Estimates from a network trained on simulations (not calculations)

formula, space group, functional, estimated band gap [eV]
BaBeGaBi2, C2/m, ML-HSE06, 0.00